# Learned estimates of DFT results for possibly hypothetical materials (not calculations)

Nb3H25C18S3O4 (P21)
functional: ML-r2SCAN+rVV10 shifted to the HSE06 gap
zero-frequency electronic birefringence Δn(0): 0.124

PdBr2 (P1)
functional: ML-r2SCAN+rVV10 shifted to the HSE06 gap
zero-frequency electronic birefringence Δn(0): 0.55

AsMgCoO5 (P21/c)
functional: ML-r2SCAN+U shifted to the HSE06 gap
zero-frequency electronic birefringence Δn(0): 0.131

double perovskite RuTmSr2O6
functional: ML-r2SCAN shifted to the HSE06 gap
zero-frequency electronic birefringence Δn(0): 0.0212

WCa2BaO6 (R-3)
functional: ML-r2SCAN shifted to the HSE06 gap
zero-frequency electronic birefringence Δn(0): 0.028

Ca2Er2Ga6NiGeS15 (P21)
functional: ML-r2SCAN shifted to the HSE06 gap
zero-frequency electronic birefringence Δn(0): 0.074

Li3CuBr4 (I-42m)
functional: ML-r2SCAN+rVV10 shifted to the HSE06 gap
zero-frequency electronic birefringence Δn(0): 0.0056

Zr2MgRb2Se6 (C2/m)
functional: ML-r2SCAN+rVV10 shifted to the HSE06 gap
zero-frequency electronic birefringence Δn(0): 0.29

SnLiKF6 (P-31c)
functional: ML-r2SCAN shifted to the HSE06 gap
zero-frequency electronic birefringence Δn(0): 0.0069

Mn7Ba3O10 (Pmmn)
functional: ML-r2SCAN+U shifted to the HSE06 gap
zero-frequency electronic birefringence Δn(0): 0.0205

Bi3Pa3Te12CS14 (Pc)
functional: ML-r2SCAN+rVV10 shifted to the HSE06 gap
zero-frequency electronic birefringence Δn(0): 0.51

Ca2NiF6 (P21/c)
functional: ML-r2SCAN shifted to the HSE06 gap
zero-frequency electronic birefringence Δn(0): 0.0144

ThH2CAs2O6 (C2/m)
functional: ML-r2SCAN+U shifted to the HSE06 gap
zero-frequency electronic birefringence Δn(0): 0.065

Sb2Te2S (R-3m)
functional: ML-r2SCAN+rVV10 shifted to the HSE06 gap
zero-frequency electronic birefringence Δn(0): 0.52

YbTlCl3 (Pnma)
functional: ML-r2SCAN+rVV10 shifted to the HSE06 gap
zero-frequency electronic birefringence Δn(0): 0.0211

Ag28H24N6NiO4S4 (P-1)
functional: ML-r2SCAN+rVV10 shifted to the HSE06 gap
zero-frequency electronic birefringence Δn(0): 0.148